These calculated values have been blurred a little, so none is exact

β-Ga₂O₃, V_Ga–Mg_Ga complex; approximate HSE06 (remark: Mg_Ga–v_Ga(+1) can rearrange into a lower defect; the host may rearrange around Mg_Ga–v_Ga(+1); Mg_Ga–v_Ga(-1) has rearranged away from the named sites; Mg_Ga–v_Ga can rearrange into a lower defect); (+/−) CTL above the VBM: 1.64 eV
InGaZnO₄ [P2/m, monoclinic], Oᵢ–Al_Ga complex, atomically ordered alloy; approximate HSE06; (0/2−) CTL above the VBM: 2.97 eV
Si, Cᵢ–As_Si complex; approximate HSE06; (+/0) CTL above the VBM: 1.25 eV
β-Si₃N₄, V_N–O_N complex; approximate HSE06; (2+/0) CTL above the VBM: 1.75 eV
molybdenite (MoS₂) [P6₃/mmc, hexagonal], V_Mo–Ta_Mo complex; approximate HSE06 (remark: Ta_Mo–v_Mo(-3) may not be converged); (2−/3−) CTL above the VBM: 0.84 eV
4H-SiC, Mg_Si–Be_Si complex; approximate HSE06 (remark: at or just beyond a band edge in HSE06); (+/0) CTL above the VBM: 0.14 eV
GaN, Mg_Ga–Cd_Ga complex; approximate HSE06; (−/2−) CTL above the VBM: 0.47 eV
cubic diamond (C), Mg_C–B_C complex; approximate HSE06; (0/−) CTL above the VBM: 2.33 eV
MgO, V_Mg–Al_Mg complex; approximate HSE06; (0/−) CTL above the VBM: 0.4 eV
diamond-cubic Ge [Fd-3m], Ga on Ge's site next to a vacancy of Ge; approximate HSE06; (2−/3−) CTL above the VBM: 0.84 eV
quartz-type GeO₂, V_Ge–Hf_Ge complex; approximate HSE06; (0/−) CTL above the VBM: 3.75 eV
hexagonal La2O3 [P-3m1], Si on La's site next to Si on La's site; approximate HSE06; (2+/0) CTL above the VBM: 4.08 eV
monoclinic ZrO₂ [P2₁/c, monoclinic], Oᵢ–Cl_O complex; approximate HSE06 (remark: Cl_O–O_i(+5) has rearranged away from the named sites; the host may rearrange around Cl_O–O_i(+5); Cl_O–O_i(+5) may not be converged; Cl_O–O_i(+3) has rearranged away from the named sites); (5+/3+) CTL above the VBM: 0.16 eV
HfO2 [Pca21], N on O's site; approximate HSE06; (2+/+) CTL above the VBM: 1.65 eV
zircon-type ZrSiO₄, P_Si–F_O complex; approximate HSE06 (remark: some electrons of F_O–P_Si(-4) may be the host's own); (0/4−) CTL above the VBM: 5.9 eV
zinc-blende ZnS [F4̄3m, cubic], V_S–V_S complex; approximate HSE06; (0/2−) CTL above the VBM: 2.3 eV
AlN, Zr_Al–Si_Al complex; approximate HSE06; (+/0) CTL above the VBM: 5.07 eV
InP, Hᵢ–Si_In complex; approximate HSE06; (2+/0) CTL above the VBM: 1.28 eV
α-Al₂O₃ [R3̄c, rhombohedral], V_O–C_O complex; approximate HSE06 (remark: C_O–v_O(+5) can rearrange into a lower defect; C_O–v_O(+5) may not be converged; C_O–v_O(+4) may not be converged); (5+/4+) CTL above the VBM: 1.22 eV
hafnon (HfSiO₄), V_O–N_O complex; approximate HSE06 (remark: the host may rearrange around N_O–v_O(+7); N_O–v_O(+7) may not be converged; the host may rearrange around N_O–v_O(+6); N_O–v_O(+6) may not be converged); (7+/6+) CTL above the VBM: 0.42 eV
hexagonal BN, V_B defect; approximate HSE06 (remark: v_B can rearrange into a lower defect); (−/2−) CTL above the VBM: 4.3 eV
α-quartz SiO₂ [P3₂21, trigonal], Liᵢ–V_Si complex; approximate HSE06 (remark: the host may rearrange around v_Si–Li_i(+1); the host may rearrange around v_Si–Li_i(0)); (+/0) CTL above the VBM: 2.07 eV
Si₂N₂O [Cmc2₁, orthorhombic], P_Si–F_O complex; approximate HSE06 (remark: some electrons of F_O–P_Si(-4) may be the host's own; F_O–P_Si(-4) may not be converged); (2−/4−) CTL above the VBM: 5.81 eV
HfZrO4 [Pc], Al on Hf's site next to a vacancy of O, an ordered alloy; approximate HSE06; (−/3−) CTL above the VBM: 5.02 eV